The (112) facet of orthorhombic Zn2CoBa3 (Pnma) was studied in ML-DFT-r2SCAN, where its surface energy equals 0.41 J/m2.